Estimates for ideal, clean interfaces

surrogate r2SCAN+rVV10 gives Fm-3m Pt(111) on Cmcm CaAg(001) a work of interfacial separation of 3.26 J m-2.
surrogate r2SCAN+rVV10 predicts that a Tc(0001)/SnO₂(110) junction (remark: this method failed a lab check: work of separation) has a work of interfacial separation of 2.07 J m-2.
surrogate r2SCAN+rVV10 predicts that an YPt₂(110)/V₃S(100) junction has a work of interfacial separation of 3.29 J m-2.
surrogate r2SCAN+rVV10 predicts that a Ti₃SiC₂(101̄2)/VB(001) junction has a work of interfacial separation of 4.09 J m-2.
surrogate r2SCAN+rVV10 predicts that an YP(100)/TiB(001) junction has a work of interfacial separation of 1.94 J m-2.
surrogate r2SCAN+rVV10 gives a Pt(111)/AgYTe₂(101) junction (remark: this method failed a lab check: work of separation) a work of interfacial separation of 2.27 J m-2.
surrogate r2SCAN+rVV10 gives a Ru(0001)/Mo₃Ga(111) junction a work of interfacial separation of 4.81 J m-2.
surrogate r2SCAN+rVV10 predicts that Fm-3m PrH2(111) on P63/mmc Pt2B(10-10) has a work of interfacial separation of 2.74 J m-2.